Output of a DFT surrogate for known or invented materials (not simulated directly):

formula & space group & case & theory & result \\
\hline
CuOsTa$_{3}$ & C2/m & - & ML-DFT-r2SCAN & cohesive energy including spin-orbit coupling 6.98 eV per atom \\
double perovskite Ca$_{2}$O$_{6}$TeZn & - & - & ML-DFT-HSE06 & Δn 0.012 \\
GaO$_{3}$Sc & C2/c & (20$\bar{1}$) facet & ML-DFT-r2SCAN & directionally averaged tensile surface stress -0.50 N/m \\
Ga$_{2}$SeTe$_{3}$Zn & P1 & - & ML-r²SCAN+rVV10 & Young's modulus (Y) 59 GPa \\